{"formula": "monolayer MoSSe (Se side down) in contact with VSe₂", "xc": "ML-r2SCAN+rVV10 with HSE06 band edges", "remark": "this method failed a lab check", "Schottky barrier to the conduction band [eV]": 1.45}
{"formula": "CsMnUS₃ (0 1 0)", "sg": "Cmcm, orthorhombic", "xc": "ML-DFT (r2SCAN)", "E_surf [J/m²]": 0.29}
{"formula": "a-Si₀.₇₉Mg₀.₂₁O₁.₂₈N₀.₃₄", "xc": "an ML model of a learned potential", "density [g cm⁻³]": 2.55}
{"formula": "Cd₂Mo₂As₃P (1 0 1)", "sg": "C2, monoclinic", "xc": "ML-r2SCAN+rVV10", "IP [eV]": 4.77}
{"formula": "Re2P", "sg": "Pnma", "case": "(013) surface", "xc": "ML-DFT (r2SCAN)", "WF [eV]": 4.81}
{"formula": "junction between ZnCdS (Zn content 50%) and In₀.₇₅Al₀.₁₂₅Ga₀.₁₂₅As₀.₀₆₂₅P₀.₉₃₇₅ (substrate: AlAs(001))", "xc": "ML-HSE06 + SOC", "remark": "this method failed a lab check", "hole barrier from Zn₀.₅Cd₀.₅S into In₀.₇₅Al₀.₁₂₅Ga₀.₁₂₅As₀.₀₆₂₅P₀.₉₃₇₅ [eV]": -1.03}
{"formula": "Gd₂Te₂Se", "sg": "P-1, triclinic", "xc": "ML-DFT (r2SCAN)", "static dielectric constant": 17.9}
{"formula": "Y3SnC", "sg": "Pm-3m", "case": "(210) surface", "xc": "ML-r2SCAN+rVV10", "E_surf [J/m²]": 1.59}
{"formula": "β-Al1.25Ga0.75O3/β-Al0.75In0.5Ga0.75O3 on β-Ga2O3(−201)", "xc": "an ML model of a dielectric-dependent hybrid + SOC", "remark": "this method failed a lab check", "electron barrier from β-Al₁.₂₅Ga₀.₇₅O₃ into β-Al₀.₇₅In₀.₅Ga₀.₇₅O₃ [eV]": -0.84}
{"formula": "In8As7N", "sg": "F-43m", "case": "(110) surface", "xc": "ML-RPBE", "E_ad of N using RPBE [eV]": 1.33}
{"formula": "junction between GaP and In₀.₀₆₂₅Al₀.₉₃₇₅As₀.₀₆₂₅P₀.₉₃₇₅ (substrate: GaP(110))", "xc": "ML-HSE06 + SOC", "remark": "this method failed a lab check", "electron barrier from GaP into In₀.₀₆₂₅Al₀.₉₃₇₅As₀.₀₆₂₅P₀.₉₃₇₅ [eV]": -0.60}
{"formula": "MgV₆Ge₆ (10-12)", "sg": "P6/mmm, hexagonal", "xc": "ML-DFT (r2SCAN)", "WF [eV]": 4.14}
{"formula": "BaZn(BO₃)F", "sg": "P-6, hexagonal", "case": "Hᵢ, defect formation energy minimized over growth conditions", "xc": "ML-r2SCAN with HSE06 band edges", "remark": "further charges may be stable", "E_form (E_F at midgap) [eV]": 1.24}
{"formula": "6H-SiC (0001)/NiP₃ interface", "xc": "ML-r2SCAN with HSE06 band edges", "remark": "this method failed a lab check", "Schottky barrier to the conduction band [eV]": 0.48}
{"formula": "Co (0001) on a CaO (001) (rock salt structure) substrate", "xc": "ML-r2SCAN+rVV10 with HSE06 band edges", "Schottky barrier to the conduction band [eV]": 2.63}
{"formula": "Sc₂Ta₅Sb₅Au₂", "sg": "C2/c, monoclinic", "xc": "ML-DFT (r2SCAN)", "ρ(300 K) [micro-ohm cm]": 99}
{"formula": "a-(Ga₂O₃)₀.₄(MgO)₀.₅₇₁(Y₂O₃)₀.₀₂₉", "xc": "ML-DFT (r2SCAN)", "remark": "a learned potential made the glass", "formation energy per atom (ΔE_f) [eV atom⁻¹]": -2.50}
{"formula": "Ge3Na2K4", "sg": "R-3m", "xc": "ML-r2SCAN, quasi-harmonic to first order", "r²SCAN orientation-averaged coefficient of linear thermal expansion at 300 K [10⁻⁶/K]": 34.0}
{"formula": "junction between SiGe (Ge content 37.5%) and SiGe (Ge content 87.5%) (substrate: Ge(110))", "xc": "ML-HSE06 + SOC", "remark": "this method failed a lab check", "electron barrier from Si₀.₆₂₅Ge₀.₃₇₅ into Si₀.₁₂₅Ge₀.₈₇₅ [eV]": 0.22}
{"formula": "BaSi₇N₁₀", "sg": "Pc, monoclinic", "case": "F(N), defect formation energy minimized over growth conditions", "xc": "ML-r2SCAN with HSE06 band edges", "remark": "further charges may be stable", "E_form (E_F at midgap) [eV]": 1.89}
{"formula": "SrNbAsO₆ (0001)", "sg": "P312, trigonal", "case": "from the bulk band edges", "xc": "ML-hybrid DFT (HSE06)", "IP [eV]": 5.67}
{"formula": "CeZn3Sn2AsN5", "sg": "P4/nmm", "xc": "ML-DFT (r2SCAN)", "high-frequency dielectric constant ε_∞ (r2SCAN)": 11.4}
{"formula": "a-Si₀.₉₃La₀.₀₇O₀.₇₈₆N₀.₇₈₆", "xc": "ML-r2SCAN+rVV10", "remark": "a learned potential made the glass", "E [GPa]": 150}
{"formula": "junction between In₀.₀₆₂₅Al₀.₁₈₇₅Ga₀.₇₅As and InGaP (In content 25%) (substrate: In₀.₃₆₂₅Ga₀.₆₃₇₅As(110))", "xc": "ML-HSE06 + SOC", "remark": "this method failed a lab check", "hole barrier from In₀.₀₆₂₅Al₀.₁₈₇₅Ga₀.₇₅As into In₀.₂₅Ga₀.₇₅P [eV]": 0.24}